crystal & symmetry & system & theory & remark & result \\
\hline
YTa3N6 (yttrium tantalum nitride) & P21/m & - & ML-DFT-r2SCAN & - & κL (avg., isotopically pure, 300 K, r2SCAN-BTE) 2.96 W/(m·K) \\
Ca3(VO4)2 & R-3 & (11-26) surface & ML-DFT-r2SCAN & - & ionization potential (IP) 6.76 eV \\
Fe & I-43m & dilute Ta solute & ML-DFT-r2SCAN & - & heat of solution with respect to the pure elemental solute -0.15 eV \\
bilayer GaSiTe & - & - & ML-r²SCAN+rVV10 & this method failed a lab check & W_sep 0.255 J m⁻² \\
Al(ClO3)3 & P63 & at T = 300 K & ML-DFT-r2SCAN & - & isotopically pure lattice thermal conductivity 1.83 W/(m·K) \\
AgTa0.75Nb0.25O3/K0.5Ag0.5Ta0.5Nb0.5O3 heterojunction on a (001) BiScO3 substrate & - & - & an ML model of a dielectric-dependent hybrid+SOC & this method failed a lab check & conduction band lineup (K0.5Ag0.5Ta0.5Nb0.5O3 measured from AgTa0.75Nb0.25O3) -0.17 eV \\
BiNb2O7 (bismuth niobium oxide) & P2 & Va_O migration, ion charge: -2, path: the easiest & ML-HSE06 on a learned potential's paths & - & diffusion energy barrier 0.75 eV \\
P-3m1 CaI2(0001) on P4/nmm AgLaOS(102) & - & - & ML-r²SCAN+rVV10 with HSE06 band edges & - & valence band lineup (CaI2 measured from AgLaOS) -2.22 eV \\
amorphous Hf76Y24 oxide & - & - & ML-r²SCAN with HSE06's shift & a learned potential made the glass; this method failed a lab check & estimated band gap energy by the Tauc method 5.49 eV \\
1L PdS2 supported on VS2 & - & - & ML-r²SCAN+rVV10 & - & ideal work of separation (unrelaxed) 0.31 J m⁻² \\
t-HfO2(100)/Lu2O3(110) heterojunction & - & - & ML-r²SCAN+rVV10 with HSE06 band edges & - & valence band lineup (HfO2 measured from Lu2O3) 0.06 eV \\
NdZn(100) grown on TaON(100) & - & - & ML-r²SCAN+rVV10 & this method failed a lab check & ideal work of separation 2.43 J m⁻² \\
Ag4CaGe3P4H12I12 & P1 & carriers: holes & ML-HSE06 with spin-orbit coupling where it matters, averaged at 300 K, over all directions & - & average hole effective mass (HSE06) 0.66 m_e \\
KIrTeO6 & Imma & - & ML-DFT-HSE06 & - & high-frequency dielectric constant 5.77 \\
(110)-oriented Gd4Sb3AsO16 surface & I41/amd & - & ML-DFT-r2SCAN & - & γ_surf 1.17 J m⁻² \\
CoPd7S2 (cobalt palladium sulfide) & P1 & (001) facet & ML-r²SCAN+rVV10 & - & electron work function 5.14 eV \\
Mo3Th4N8 (molybdenum thorium nitride) & I4/mmm & (107) facet & ML-DFT-PBEsol & - & γ_surf 1.73 J m⁻² \\
TiNi2Si2 & I4/mmm & (116) surface & ML-DFT-r2SCAN & - & electron work function 4.52 eV \\
Lu2TlCr6N9 (lutetium thallium chromium nitride) & R-3 & - & ML-DFT-HSE06 & - & ΔEf -0.77 eV per atom \\
Ga & Fm-3m & dilute Ca solute & ML-DFT-r2SCAN & - & heat of solution with respect to the pure elemental solute -0.78 eV \\
Hf6Zr2Ti3Mn4In5 & P-4m2 & - & ML-DFT-r2SCAN & - & estimated band gap 0.00 eV \\
Cr2Pd2C & R-3m & - & ML-DFT-r2SCAN & - & room-temperature resistivity 28.0 μΩ·cm \\
KSiSe3 & P-1 & neutral Si vacancy, Si-rich & ML-r²SCAN+rVV10 & - & defect formation enthalpy ΔHf 2.62 eV \\
Co2Rh5Sn4Sb4 (cobalt rhodium tin antimonide) & P-3m1 & - & ML-DFT-r2SCAN & - & bulk modulus K 133 GPa \\